Estimates, from a fitted model

For each compound: ML-estimated lattice constant [Å]; ML-estimated volume per atom [Å³]; ML-estimated melting point T_m [K]; ML-estimated thermal conductivity κ [W/(cm K)]; ML-estimated polycrystalline bulk modulus [GPa]
Ag2SnNd (Fm-3m, no. 225) 6.99 22 1372 0.203 73
Ce3Cu0.779Tl0.041SnS7 (P63) 10.93 23 1619 0.0096 61
LuRbNa2F6 (Fm-3m, no. 225) 8.47 15.8 1220 0.0161 40.9
Sc6O5 (P3_112, no. 151) 4.778 12.3 2333 0.145 157
YTl3F6 (I4/mmm, no. 139) 7.83 19.8 844 0.0079 29.5
LuSc3Pb2O8 (Pn-3m) 8.11 13.5 1904 0.0203 130
PtH10AuBr6 (P41) 8.96 17.6 346 0.0099 10.9
Co9Sb4Al2 (I-42m) 5.936 14.2 1327 0.119 146